Estimates, from a fitted model

MnIr3Co4 -> ML-estimated Vickers hardness H_V: 80 HV